bcc Cr, dilute Ag dopant by ML-r2SCAN -> heat of solution from its element 1.91 eV
Cr<sub>6</sub>Co<sub>9</sub>ReSi<sub>3</sub>W<sub>3</sub> in Cm, (001) surface plane by ML-r2SCAN -> work function 4.46 eV
Ba<sub>2</sub>As<sub>2</sub>TeO<sub>9</sub> in P-1 by ML-r²SCAN and HSE06 -> static permittivity 11.8
K<sub>2</sub>RbS<sub>9</sub> in C2/c by ML-HSE06 -> predicted band gap 2.29 eV
Zr<sub>4</sub>SrN<sub>4</sub> in I4/m, (130) surface plane by an ML model of the study of adsorption in HSE06+D4 (starting from r²SCAN's structures) -> adsorption energy of H by HSE06+D4 -0.91 eV
Ba<sub>x</sub>Ca<sub>1−x</sub>HfO<sub>3</sub> (x = 0.5)/La<sub>x</sub>Y<sub>1−x</sub>ScO<sub>3</sub> (x = 0.5) heterostructure, (001) orientation, at the in-plane lattice constant of NdScO<sub>3</sub> by an ML model of a dielectric-dependent hybrid + SOC (remark: this method failed a lab check) -> hole barrier from the first layer into the second -0.59 eV
Si0.5Ge0.5/Si0.8125Ge0.1875 on Si(110) by ML-HSE06 + SOC (remark: this method failed a lab check) -> electron barrier from the first layer into the second -0.07 eV
Si<sub>0.54</sub>Ti<sub>0.46</sub>ON<sub>0.667</sub> glass by ML-r2SCAN (remark: a learned potential made the glass) -> predicted gap with tail states 1.91 eV
Rh in Fm-3m, dilute Zn solute by ML-r2SCAN -> heat of solution from its element -0.59 eV
ML MoSSe (S side down)/Tl(10-10) by ML-r²SCAN+rVV10 -> unrelaxed work of separation 0.47 J/m²
A15 Cr<sub>3</sub>Ge, migration of the Cr vacancy, path: the easiest by ML-r²SCAN on a learned potential's paths -> migration barrier 1.01 eV
GaSb/In<sub>0.5</sub>Ga<sub>0.5</sub>As<sub>0.8125</sub>P<sub>0.1875</sub> heterostructure, (001) orientation, at the in-plane lattice constant of InP by ML-HSE06 + SOC (remark: this method failed a lab check) -> hole barrier from the first layer into the second 0.87 eV
Sr<sub>2</sub>Y<sub>6</sub>Co<sub>4</sub>Ag<sub>16</sub>Ge<sub>3</sub> in P-4m2 by ML-r2SCAN -> predicted band gap 0.00 eV
In16Ga5Ti11O47 in P1 by ML-r²SCAN+U -> predicted band gap 0.52 eV
amorphous Sc58Au34Si8 oxide by ML-HSE06 (remark: a learned potential made the glass) -> predicted gap with tail states 3.98 eV
amorphous Si89B11 oxynitride with 35% N by ML-r²SCAN+rVV10 (remark: a learned potential made the glass) -> formation energy -2.16 eV/atom
Ta<sub>0.52</sub>Nb<sub>0.19</sub>Ca<sub>0.16</sub>Hf<sub>0.13</sub>O<sub>1.516</sub>N<sub>0.453</sub> glass by ML-r²SCAN+rVV10 (remark: a learned potential made the glass) -> formation energy -2.74 eV/atom
LaCuTeS in P21/c, interstitial H by ML-r²SCAN with HSE06 band edges (remark: further charges may be stable) -> transition level above valence band (0/-1) 0.50 eV
Y<sub>4</sub>Al<sub>2</sub>Fe<sub>3</sub>Si<sub>3</sub>Rh<sub>8</sub> in P4/mmm, (112) surface plane by ML-RPBE -> adsorption energy of H by RPBE -0.76 eV
Pb<sub>2</sub>YAlO<sub>5</sub> in P2<sub>1</sub>/c, (001) surface plane, from the bulk band edges by ML-r2SCAN -> ionization energy 5.35 eV
SrAl2(SeO3)4 in P-1, Sr migration by the vacancy mechanism, charge: 2, path: the easiest by ML-HSE06 on a learned potential's paths -> migration barrier 1.65 eV
Cu<sub>2</sub>TaO<sub>4</sub>Cl in P-1 by ML-r²SCAN+U -> mean electron mass 6.6 m_e
GdSi/c-BN(001) interface by ML-r2SCAN -> interface energy 3.20 J/m²
Al<sub>x</sub>Ga<sub>1−x</sub>As (x = 0.25)/In<sub>0.5</sub>Al<sub>0.1875</sub>Ga<sub>0.3125</sub>As heterostructure, (001) orientation, at the in-plane lattice constant of GaAs by ML-HSE06 + SOC (remark: this method failed a lab check) -> electron barrier from the first layer into the second -0.39 eV